Surrogate-model predictions

ML-estimated r2SCAN gives vacancy-mediated Se_N (V_N partner) in WC-type TaN a rate-limiting migration barrier of 5.15 eV.
ML-estimated HSE06 gives the nearest-neighbour pair of an interstitial F atom and the N_i defect in diamond cubic Si (space group Fd-3m) a complex binding energy for total charge 0 of 2.15 eV.
ML-HSE06 predicts that C substituting for O with a single Hf atom replacing Y as its nearest neighbour in cubic Y2O3 (remark: shallow levels aren't counted) has a +3/+2 level, VBM-referenced of 2.65 eV.
estimated HSE06 predicts that Ca substituting for W next to Ca substituting for W in 2H-WS2 (remark: shallow levels aren't counted) has a ε(0/-1) − E_V of 0.65 eV.
ML-HSE06 gives a complex of W occupying one In site and Se at a site normally held by P at nearest-neighbour separation in zinc-blende InP an energy gain upon Se_P(+1) + W_In(0) + e⁻ → Se_P–W_In(0) of 0.43 eV.
ML-estimated HSE06 gives a Re_Mo substitution paired with W replacing a Mo atom in 2H-MoS2 (space group P63/mmc) (remark: shallow levels aren't counted) a ε(+1/0) referenced to the valence band edge of 0.98 eV.
surrogate HSE06 predicts that P substituting for N next to an Y atom occupying a Ga site in wurtzite GaN has a binding energy of the pair in charge state +4 of 0.2 eV.
estimated HSE06 predicts that boron on the silicon site paired with antimony substituting for hafnium in hafnon, HfSiO4 has a binding energy (attraction positive) for B_Si(+1) + Sb_Hf(+1) → B_Si–Sb_Hf(+2) of -0.3 eV.
ML-estimated HSE06 gives Mn atom at an interstitial site in charge state +3 in SiGe, ordered as zinc blende (the real alloy is random) an activation energy for migration of 0.87 eV.
ML-HSE06 gives Ti on Sr's site next to Y on Sr's site in tetragonal SrTiO3 (space group I4/mcm) a neutral binding energy of -0.11 eV.
ML-r2SCAN gives Nb_Si + V_Si complex with charge -1 in SiC (space group P63mc) (4H) a long-range migration barrier of 4.26 eV.
ML-predicted HSE06 predicts that the first-neighbour pair formed by W at a site normally held by Zr and Ba occupying one Zr site in monoclinic ZrO2 has a binding energy (positive if they attract) (Ba_Zr(+1) + W_Zr(+2) → Ba_Zr–W_Zr(+3)) of -0.17 eV.
ML-estimated r2SCAN gives Sr_C–V_C pair in rock-salt TaC a rate-limiting migration barrier of 4.04 eV.
ML-estimated HSE06 predicts that a chlorine atom occupying an oxygen site next to indium at a tin site in rutile SnO2 (space group P42/mnm) has a binding energy for Cl_O(+1) + In_Sn(-1) → Cl_O–In_Sn(0) of 0.8 eV.
ML-estimated HSE06 predicts that a complex of one N atom in an interstitial position and Ba at a site normally held by Hf at nearest-neighbour separation in monoclinic HfO2 (space group P21/c) (remark: shallow levels aren't counted) has a ε(-1/-3) above the valence band maximum of 3.22 eV.
ML-predicted r2SCAN gives Lu migration by the vacancy mechanism in Co (space group P63/mmc) (hcp, on Co's site, paired with a vacancy of Co) a migration barrier of 1.23 eV.
surrogate HSE06 predicts that a Be interstitial beside substitutional S on the O sublattice in rutile TiO2 (space group P42/mnm) (remark: shallow levels aren't counted) has a E(+8/+6) − E_VBM of 1.03 eV.
ML-estimated HSE06 gives P occupying one Ga site as a nearest neighbour of Te at a site normally held by O in InGaZnO4 (space group P2/m) (an ordered alloy) a charge-neutral pair binding energy of 0.64 eV.
surrogate HSE06 gives a nearest-neighbor pair of antimony on the aluminum site and a sodium atom occupying an aluminum site in rhombohedral LaAlO3 (space group R-3c) a binding energy of the complex formed via Na_Al(-2) + Sb_Al(0) → Na_Al–Sb_Al(-2) of 0.15 eV.
ML-predicted HSE06 predicts that a single Li interstitial and the P-on-Si substitution side by side in alpha-quartz SiO2 (remark: shallow levels aren't counted) has a (0/-2) level measured from the valence band maximum of 7.59 eV.
surrogate HSE06 predicts that the 1NN complex of an interstitial Li atom with a single C interstitial in beta-Si3N4 has a neutral complex dissociation energy of 3.35 eV.
surrogate HSE06 gives interstitial N directly beside a single Se atom replacing O in rock-salt MgO a neutral complex dissociation energy of 0.02 eV.
ML-predicted r2SCAN gives Cl on the N site paired with a N vacancy, q = -1 in BN (zinc-blende) a migration barrier of 7.27 eV.
ML-estimated HSE06 predicts that a nearest-neighbor pair of palladium on the germanium site and carbon replacing a germanium atom in germanium (remark: shallow levels aren't counted) has a (-1/-2) level measured from the valence band maximum of 0.73 eV.